Estimates, from a fitted model

Columns: ML-estimated band gap [eV]; ML-estimated mean atomic volume [Å³]
Ga0.24Al0.76N (Imm2) is 5.13 10.7
Gd2BaB2Te7 is 1.08 30
Cu2CdGeTeS3 is 1.68 22
SrZr0.35Ti0.65O3 (Pm-3m) is 3.30 12.6
Co2ZnS4 is 0.96 16.1
Pb2NiO2N2 is 1.27 16.0
MnSb2Se6 is 0.82 25
YCoSe2 is 0.47 21